Output of a DFT surrogate for known or invented materials (not first-principles results).

| crystal | symmetry | theory | effective mass of electrons [mₑ] |
|---|---|---|---|
| TaSbO5 | Cc | ML-r2SCAN meta-GGA | 0.65 |
| monoclinic Ag2H3C6O4SCl | P2_1/c, #14 | ML-r2SCAN+rVV10 | 3.2 |
| monoclinic La2SbO5F | P2_1/c, #14 | ML-r2SCAN meta-GGA | 0.76 |
| BaY2Tl6TeI13 | P-1 | ML-HSE06 with spin-orbit coupling where it matters, over all directions | 2.09 |
| rhombohedral TiAuIn | R3m, #160 | ML-r2SCAN meta-GGA | 1.29 |
| triclinic BaCoRhO6 | P1, #1 | ML-r2SCAN+U | 12.5 |
| monoclinic K3VMo3O13·2H2O | C2/m, #12 | ML-r2SCAN meta-GGA | 12.1 |
| monoclinic Ti2(CN2)N2 | C2/m, #12 | ML-r2SCAN+rVV10 | 1.19 |
| MnMoS4 | P-6m2 | ML-r2SCAN+rVV10 | 1.56 |
| monoclinic CdFe2At8 | P2_1, #4 | ML-r2SCAN+U+rVV10 | 11.0 |
| tetragonal C4H6V4O3S2 | I-4, #82 | ML-r2SCAN+rVV10 | 4.6 |
| monoclinic SrBiMgF7 | P2_1/c, #14 | ML-r2SCAN meta-GGA | 2.39 |
| triclinic Rb4TiO4 | P-1, #2 | ML-r2SCAN meta-GGA | 0.54 |
| monoclinic Sr7CaPt3Zr5O24 | Cm, #8 | ML-r2SCAN+U | 0.71 |
| cubic Pb2MgMoO6 | Fm-3m, #225 | ML-r2SCAN+U | 1.10 |
| triclinic Sr3Al12As6PbSe13 | P-1, #2 | ML-r2SCAN+rVV10 | 0.74 |
| ThPa4O12 | Im-3 | ML-r2SCAN meta-GGA | 10.6 |
| tetragonal Zn3P2 | P4_2/nmc, #137 | ML-r2SCAN meta-GGA | 0.235 |
| CaTh(AsO4)2 | I-4 | ML-r2SCAN meta-GGA | 0.68 |
| tetragonal Lu2MoO6 | I-42m, #121 | ML-r2SCAN meta-GGA | 3.6 |
| orthorhombic Cs4Te3S3 | Pmmn, #59 | ML-r2SCAN+rVV10 | 0.86 |
| monoclinic Ca2AlVInHO8 | P2_1, #4 | ML-r2SCAN meta-GGA | 7.8 |
| monoclinic Be4Hg3Bi4S13 | C2/m, #12 | ML-r2SCAN+rVV10 | 0.58 |
| monoclinic Cs2Sc2PuSe6 | C2/m, #12 | ML-r2SCAN meta-GGA | 9.2 |